trigonal Al2 O9 Sc4 [P-3c1]
functional: ML-r²SCAN
ε_s: 15.8

triclinic Cr1 P5 Si3 [P1]
functional: ML-r²SCAN
ε_s: 17.0